Surrogate-model predictions

We ran ML-estimated HSE06 hybrid DFT on the Be_Al–Sc_Al pair in α-Al2O3 in No. 167 and found that its binding energy of the complex (Be_Al^{+1} + Sc_Al^{0} ⇌ (Be_Al–Sc_Al)^{+1}, positive if bound) is 0.41 eV.
When the Li_Ga–Sr_Ga pair in GaAs is calculated with ML-predicted HSE06 hybrid DFT, the binding energy of the complex (Li_Ga^{-2} + Sr_Ga^{-1} ⇌ (Li_Ga–Sr_Ga)^{-3}, positive if bound) is -0.44 eV.